Estimates, from a fitted model

The standard ML-estimated conduction-band effective mass of ClH3Sr2 is 0.410 m₀.
The standard ML-estimated fundamental band gap of InSb0.01P0.99 is 1.37 eV.